- amorphous Hf82La18 oxynitride with 35% N: ML-r²SCAN (remark: a learned potential made the glass) zero-frequency dielectric constant 24
- amorphous Si46H27C20N7 at 2.464 g/cm³: ML-r²SCAN (remark: a learned potential made the glass) zero-frequency dielectric constant 11
- amorphous Zr0.62Y0.21Al0.17O0.72N0.72: ML-r²SCAN (remark: a learned potential made the glass) zero-frequency dielectric constant 24
- amorphous Si87Ba9Zr4 oxide: ML-r²SCAN (remark: a learned potential made the glass) zero-frequency dielectric constant 5.2
- amorphous Hf31Zr26Nb23Al20 oxide: ML-r²SCAN (remark: a learned potential made the glass) zero-frequency dielectric constant 19
- amorphous Mn62Al38 oxynitride with 24% N: ML-r²SCAN (remark: a learned potential made the glass) zero-frequency dielectric constant 12
- amorphous TiO2-Nb2O5-SiO2 (molar ratio 54.7:16.3:29.1): ML-r²SCAN (remark: a learned potential made the glass) zero-frequency dielectric constant 17
- amorphous Si63Ti21La12Sr4 oxide: ML-r²SCAN (remark: a learned potential made the glass) zero-frequency dielectric constant 9
- amorphous S54Ge23Si19Te4: ML-r²SCAN (remark: a learned potential made the glass) zero-frequency dielectric constant 9
- amorphous Zr55Si34H11 (ρ = 1.946 g/cm³): ML-r²SCAN (remark: a learned potential made the glass) zero-frequency dielectric constant 17
- amorphous In2O3-SnO2-GeO2-ZnO (molar ratio 19:27.4:27.4:26.2): ML-r²SCAN (remark: a learned potential made the glass) zero-frequency dielectric constant 14
- amorphous Si51Zr27B22 oxynitride with 41% N: ML-r²SCAN (remark: a learned potential made the glass) zero-frequency dielectric constant 10